Estimates, from a fitted model

For each compound: ML-estimated atomic volume [Å^3]; ML-estimated enthalpy of formation from the elements [eV/at.]
K$_{5}$AgAs$_{4}$Br$_{2}$O$_{12}$ 18.33, -1.7
Ba$_{3}$Ti$_{2}$NbO$_{9}$ 13.13, -3.4
P$_{7}$H$_{5}$Bi$_{2}$Se$_{2}$Ru 18.01, -0.14
Ba$_{3}$Pt$_{2}$H$_{12}$ 13.79, -0.56
AlZnVO$_{5}$ 11.47, -2.6
Sr$_{2}$Ca$_{3}$Nb$_{2}$H$_{4}$CO$_{14}$ 12.18, -2.6
AlPb2Cl7 27.4, -1.5
Lu$_{3}$HfSn$_{6}$Ru$_{6}$ 19.46, -0.53
NaMn$_{6}$Fe$_{3}$H$_{42}$S$_{2}$O$_{38}$ 8.91, -1.3
GePt$_{2}$ (Cmc2$_{1}$) 15.57, -0.39
V$_{2}$Si$_{6}$Co$_{21}$ 11.09, -0.32
EuMn5In 17.88, -0.14
K$_{2}$ScC$_{2}$O$_{6}$F (C2/c) 13.50, -2.5
Tl$_{4}$Si$_{5}$S$_{12}$ 25.5, -0.76
BaCoVO$_{4}$F 13.69, -2.7
Hg$_{12}$SbNCl$_{2}$O$_{6}$ 21.0, -0.43
B2 F8 Zn1 11.78, -3.0
Li$_{6}$VP$_{4}$ 15.83, -0.76
Sr$_{3}$Lu$_{2}$Zn$_{5}$O$_{11}$ 13.42, -2.7
Cs$_{4}$CaS$_{3}$O$_{12}$ 18.30, -2.2
Mn$_{3}$MgH$_{6}$O$_{10}$ (R$\bar{3}$) 8.34, -1.6
Cu4Re6S11 17.87, -0.50
NaEu$_{4}$(GaN$_{2}$)$_{3}$ 15.44, -0.9
NaYNiSO$_{6}$ 11.78, -2.3
Tl2Ge(CuS2)2 21.8, -0.39
Na$_{2}$Sn$_{2}$RuH$_{8}$ (Pbam) 12.91, -0.10
Ni$_{3}$AgAs$_{3}$H$_{2}$O$_{12}$ (C2/c) 11.06, -1.3
La$_{2}$SbRh$_{5}$C$_{2}$ 16.29, -0.62
Na(H$_{3}$AsO$_{4}$)(HSO$_{4}$) (P2$_{1}$) 10.73, -1.4
CdTiGa$_{12}$Nb$_{15}$ 16.79, -0.37
K$_{3}$TlCl$_{6}$ 29.4, -1.7
NiBi$_{2}$SO$_{7}$ 13.34, -1.4